ML estimates for materials that may not exist (not simulated directly):

According to ML-r2SCAN+rVV10 with HSE06 band edges, tetragonal Ga2Te5(101) with a fcc Ag(100) overlayer (remark: this method failed a lab check) has an electron barrier of 0.7 eV.